Estimated by a model fitted to DFT

cubic copper niobium sulfide (100) covered by tetragonal Hf5Te4(110) by ML-r²SCAN+rVV10 (remark: this method failed a lab check: work of separation) → work of separation 1 J/m²
rhombohedral cesium germanium iodide (11-20) covered by orthorhombic lanthanum lutetium oxide (100) by ML-r²SCAN+rVV10 → work of separation 0.5 J/m²